Estimated by a model fitted to DFT

ML-predicted HSE run on o-hafnium oxide (Pca2₁, orthorhombic), W substituting for Hf complexed with H at an interstitial site (remark: shallow levels aren't counted) finished: charge-state transition level (+2/+1) referenced to the VBM = 3.3 eV
ML-predicted HSE run on cubic SiC (silicon carbide) (F4̄3m, cubic), Hf diffusing interstitially, 3C, q = 0 finished: migration barrier = 1.67 eV